| Crystal | Method | Remark | E<sub>c</sub>(Sr<sub>0.5</sub>Pb<sub>0.5</sub>Hf<sub>0.25</sub>Ti<sub>0.75</sub>O<sub>3</sub>) - E<sub>c</sub>(CaSn<sub>0.25</sub>Ti<sub>0.75</sub>O<sub>3</sub>) [eV] |
|---|---|---|---|
| CaSn<sub>x</sub>Ti<sub>1−x</sub>O<sub>3</sub> (x = 0.25)/Sr<sub>0.5</sub>Pb<sub>0.5</sub>Hf<sub>0.25</sub>Ti<sub>0.75</sub>O<sub>3</sub> heterojunction, coherently strained to (001)-oriented SrHf<sub>0.25</sub>Ti<sub>0.75</sub>O<sub>3</sub> | an ML model of a dielectric-dependent hybrid + spin-orbit coupling | this method failed a lab check | -0.2 |